Neural-network predictions for known or invented materials.

We ran ML-r2SCAN on the interface between crystalline CuZrC2 and hafnium oxide, interfacial oxygen 2 nm⁻² (remark: a learned potential made the glass; this method failed a lab check) and found that its effective work function is 3.77 eV.
We ran ML-r2SCAN+rVV10 on amorphous silicon lanthanum oxynitride (Si0.53La0.47O0.81N0.637) (remark: a learned potential made the glass) and found that its Young's modulus is 99 GPa.
We ran ML-r2SCAN on Mg7Zn2FePd14 (No. 12) and found that its bulk modulus is 129 GPa.
We ran ML-r2SCAN+rVV10 on the (101) face of LiRbFeTe2 (No. 62) and found that its ionization potential is 3.47 eV.
We ran ML-r2SCAN+rVV10 on RbMgAuSe2 (No. 67) and found that its mean electron effective mass is 0.40 electron masses.
When diamond(100) covered by CuZn is calculated with ML-r2SCAN with HSE06 band edges (remark: this method failed a lab check), the electron barrier is 4.69 eV.
We ran ML-r2SCAN+rVV10 on Zn3SnO (No. 74) and found that its shear modulus is 22.9 GPa.
We ran ML-r2SCAN on Ba10AlCd4Ga2Fe5 (No. 160) and found that its formation energy is -0.04 eV per atom.
When Ca2Mg6SnN6 (R-3) is calculated with ML-r2SCAN, the electronic permittivity by r2SCAN is 6.02.
When scandium(0001) deposited on corundum-structured gallium oxide (0001) is calculated with ML-r2SCAN+rVV10 with HSE06 band edges, the electron barrier is 0.25 eV.
We ran ML-DD-RSH-CAM on Bi on Te's site in Bi3AsTe6 (R3m) (remark: further charges may be stable) and found that its transition level above valence band (0/-1) is 0.00 eV.
When a gold-for-cesium substitution (Au_Cs) in Cs3IO5 (No. 63) is calculated with ML-HSE06 (remark: further charges may be stable), the transition level above valence band (0/-1) is 2.91 eV.
When SrBe2As2 (No. 164) (at 300 K) is calculated with ML-r2SCAN, the isotopically pure lattice thermal conductivity is 19.1 W/(m K).
We ran ML-r2SCAN on the interface between Rh3Ti and zirconia, interfacial oxygen 4.5 nm⁻² (remark: a learned potential made the glass) and found that its unrelaxed work of separation is 3.61 J/m².
We ran ML-r2SCAN on amorphous Si78B22 oxynitride with 13% N (remark: a learned potential made the glass) and found that its static dielectric constant is 4.07.
We ran ML-r2SCAN+rVV10 on 1L-MoTe2 on a titanium diselenide electrode and found that its unrelaxed work of separation is 0.30 J/m².